Within an ML model of a dielectric-dependent hybrid+SOC, LaAl0.25Sc0.75O3/SrZr0.75Hf0.25O3, (001) orientation, at the in-plane lattice constant of Ca0.5Pb0.5HfO3 (remark: this method failed a lab check) is found to have an electron barrier from the first layer into the second of -0.81 eV.
Se vacancy in CuGaSe2 in I-42d (in the growth that favours it most) was studied in ML-r2SCAN+rVV10 with HSE06 band edges (remark: further charges may be stable), where its formation energy with Fermi level in mid gap equals 1.95 eV.